Surrogate-model predictions

cubic SrPd2 (111) on top of cubic AgCl (100) by ML-estimated r2SCAN+rVV10 (remark: this method failed a lab check: work of separation) => separation work 1.48 J/m2
hexagonal Zr (0001) on top of hexagonal ThIr5 (10-10) by ML-estimated r2SCAN+rVV10 => separation work 5.51 J/m2
cubic Ta (110) on top of rhombohedral MgAl2Se4 (0001) by ML-estimated r2SCAN+rVV10 (remark: this method failed a lab check: work of separation) => separation work 0.88 J/m2
hexagonal AuSn (0001) on top of cubic HfB12 (100) by ML-estimated r2SCAN+rVV10 => separation work 2.46 J/m2
hexagonal NbGe2 (0001) on top of hexagonal Co (0001) by ML-estimated r2SCAN+rVV10 => separation work 3.76 J/m2
tetragonal Sr2Nb5O9 (001) on top of hexagonal YSi2 (10-11) by ML-estimated r2SCAN+rVV10 => separation work 0.91 J/m2
P63/mmc Tc(10-11) on P63mc CdSe(10-10) by ML-estimated r2SCAN+rVV10 (remark: this method failed a lab check: work of separation) => separation work 1.75 J/m2
rhombohedral BiI3 (0001) on top of orthorhombic YCuS2 (100) by ML-estimated r2SCAN+rVV10 => separation work 0.28 J/m2
cubic YNi2 (111) on top of hexagonal Li3P (10-10) by ML-estimated r2SCAN+rVV10 (remark: this method failed a lab check: work of separation) => separation work 2.12 J/m2
Fm-3m Fe3Al(100) on P42/mnm ZnSb2O6(100) by ML-estimated r2SCAN+rVV10 (remark: this method failed a lab check: work of separation) => separation work 3.25 J/m2
tetragonal FeNi (001) on top of cubic NdCd (100) by ML-estimated r2SCAN+rVV10 => separation work 3.36 J/m2
tetragonal ZnGeP2 (110) on top of cubic CsBr (110) by ML-estimated r2SCAN+rVV10 => separation work 0.27 J/m2
CuPd (110)/Al-terminated V2AlC (0001) (211 MAX type) by ML-estimated r2SCAN+rVV10 (remark: this method has passed no lab check, and failed one on pairs that react) => ideal work of separation (W_sep) 4.15 J/m2
AgMg(110) on HfO2(100) (polar orthorhombic hafnia structure) by ML-estimated r2SCAN+rVV10 (remark: this method failed a lab check: a work of adhesion's change between two substrates) => ideal work of separation (W_sep) 1.02 J/m2
I4/mmm Na2HgO2(001) on F-43m InSb(100) by ML-estimated r2SCAN+rVV10 => separation work 0.49 J/m2
tetragonal Hf2Si (101) on top of orthorhombic ScSi (010) by ML-estimated r2SCAN+rVV10 => separation work 2.23 J/m2